ML-r2SCAN shifted to the HSE06 gap gives SrY₂SnO₆ (R3, #146) an optical anisotropy Δn in the long-wavelength limit of 0.037. ML-r2SCAN+rVV10 shifted to the HSE06 gap gives C₃H₄ON₂S (P-1, #2) a photon energy at which the direct absorption coefficient reaches 10 μm⁻¹ of 4.22 eV. ML-HSE gives KTl₂YCl₆ (P2₁/c, #14) an estimated smallest direct gap of 5.42 eV. ML-r2SCAN+rVV10 predicts that Ag2MgAs2O6 (C2/c) has a phonon band center of 345 cm-1. ML-r2SCAN+U shifted to the HSE06 gap gives Ba₃Co₂WO₉ (P1, #1) an ideal solar cell efficiency for a 0.5 μm thick absorber with direct absorption only of 7.9 %. ML-r2SCAN+rVV10 with HSE06 band edges gives interstitial Ga in InGa3Sb4 (P1) (in the growth that favours it most) (remark: further charges may be stable) a formation energy in the +1 charge state with the Fermi level at the valence band maximum of 1.35 eV. ML-r²SCAN predicts that La₂GeMg (R-3, #148) has a position of the reflectivity dip of 540 nm. ML-r²SCAN gives a (001)-oriented La₃GeSi surface (Pmmn, #59) a direction-averaged surface stress (tensile positive) of 0.88 N/m.